formula	functional	interfacial energy [J m-2]
PtZn on Si(001), with segregated Ir	ML-r2SCAN	0.16
Y2C deposited on Si(110)	ML-r2SCAN	-0.30
CaBi2 on BAs(110)	ML-r2SCAN	0.40
ScNi2 on 3C-SiC(110)	ML-r2SCAN	1.62
YB2 deposited on In2AsP(110)	ML-r2SCAN	0.29
CoGa deposited on N-terminated diamond(100)	ML-r2SCAN	3.20
HfRh3 on c-BN(110)	ML-r2SCAN	3.55
ErAs deposited on 6H-SiC(0001)	ML-r2SCAN	2.17